Learned estimates of DFT results (not simulated directly).

When hexagonal PdCu$_{2}$Te$_{3}$ (space group P6$_{3}$/mmc, hexagonal) is calculated with ML-r2SCAN (remark: without LO-TO splitting), the highest zone-center phonon frequency is 203 cm⁻¹.
We ran ML-r2SCAN on monoclinic AuBiOSe (space group P2$_{1}$, monoclinic) (remark: without LO-TO splitting) and found that its highest zone-center phonon frequency is 482 cm⁻¹.
We ran ML-r2SCAN on monoclinic V$_{4}$Cu$_{3}$S$_{8}$ (space group Cm, monoclinic) (remark: without LO-TO splitting) and found that its highest zone-center phonon frequency is 407 cm⁻¹.
When Ba7RaH8O12 (space group P-1) is calculated with ML-r2SCAN (remark: without LO-TO splitting), the highest zone-center phonon frequency is 3449 cm⁻¹.
We ran ML-r2SCAN on hexagonal Pb$_{3}$AlZr$_{5}$ (space group P6$_{3}$/mcm, hexagonal) (remark: without LO-TO splitting) and found that its highest zone-center phonon frequency is 314 cm⁻¹.
We ran ML-r2SCAN on trigonal YPtNaF$_{6}$ (space group P-31c, trigonal) (remark: without LO-TO splitting) and found that its highest zone-center phonon frequency is 527 cm⁻¹.
When monoclinic Sn$_{3}$Mn$_{2}$O$_{8}$ (space group C2/m, monoclinic) is calculated with ML-r2SCAN+U (remark: without LO-TO splitting), the highest zone-center phonon frequency is 642 cm⁻¹.
When PbO (space group Fm-3m) is calculated with ML-r2SCANh (remark: without LO-TO splitting), the highest zone-center phonon frequency is 169 cm⁻¹.
When triclinic Tb$_{2}$CoS$_{2}$O$_{14}$Se$_{2}$ (space group P-1, triclinic) is calculated with ML-r2SCAN+U (remark: without LO-TO splitting), the highest zone-center phonon frequency is 1197 cm⁻¹.
When PdSO3 (space group P21/m) is calculated with ML-r2SCAN+rVV10 (remark: without LO-TO splitting), the highest zone-center phonon frequency is 1105 cm⁻¹.
We ran ML-r2SCAN on trigonal Ga$_{4}$Ni (space group P3$_{1}$21, trigonal) (remark: without LO-TO splitting) and found that its highest zone-center phonon frequency is 260 cm⁻¹.
We ran ML-r2SCAN+rVV10 on monoclinic Ag$_{2}$TeSe$_{2}$ (space group P2/m, monoclinic) (remark: without LO-TO splitting) and found that its highest zone-center phonon frequency is 195 cm⁻¹.
We ran ML-r2SCAN on orthorhombic ZnS$_{2}$O$_{5}$ (space group Pbcn, orthorhombic) (remark: without LO-TO splitting) and found that its highest zone-center phonon frequency is 1153 cm⁻¹.
When orthorhombic CdZn$_{2}$Sr$_{3}$S$_{6}$ (space group Ibam, orthorhombic) is calculated with ML-r2SCAN (remark: without LO-TO splitting), the highest zone-center phonon frequency is 339 cm⁻¹.
When monoclinic Nb$_{3}$Ta$_{2}$Cs$_{5}$O$_{10}$F$_{10}$ (space group Cm, monoclinic) is calculated with ML-r2SCAN (remark: without LO-TO splitting), the highest zone-center phonon frequency is 954 cm⁻¹.
We ran ML-r2SCAN on monoclinic Ta$_{2}$CaLi$_{2}$O$_{7}$ (space group Pm, monoclinic) (remark: without LO-TO splitting) and found that its highest zone-center phonon frequency is 903 cm⁻¹.
When ordered Ba₀.₅Ca₀.₅O (space group Pnma, no. 62) is calculated with ML-r2SCAN (remark: without LO-TO splitting), the highest zone-center phonon frequency is 508 cm⁻¹.
We ran ML-r2SCAN on CsMgTlTcF8 (space group Pnma) (remark: without LO-TO splitting) and found that its highest zone-center phonon frequency is 610 cm⁻¹.
When orthorhombic Zn$_{2}$Sr (space group Pnma, orthorhombic) is calculated with ML-r2SCAN (remark: without LO-TO splitting), the highest zone-center phonon frequency is 171 cm⁻¹.
We ran ML-r2SCAN on orthorhombic ZnRb$_{2}$O$_{2}$ (space group Ibam, orthorhombic) (remark: without LO-TO splitting) and found that its highest zone-center phonon frequency is 496 cm⁻¹.
When Ta2NbAu3O12 (space group Pmm2) is calculated with ML-r2SCAN (remark: without LO-TO splitting), the highest zone-center phonon frequency is 886 cm⁻¹.
We ran ML-r2SCAN+U on AlGeO3 (space group P-1) (remark: without LO-TO splitting) and found that its highest zone-center phonon frequency is 858 cm⁻¹.
When tetragonal AgNb (space group P4/nmm, tetragonal) is calculated with ML-r2SCAN (remark: without LO-TO splitting), the highest zone-center phonon frequency is 238 cm⁻¹.
When rhombohedral GaLa$_{3}$O$_{6}$ (space group R-3, rhombohedral) is calculated with ML-HSE06 (remark: without LO-TO splitting), the highest zone-center phonon frequency is 597 cm⁻¹.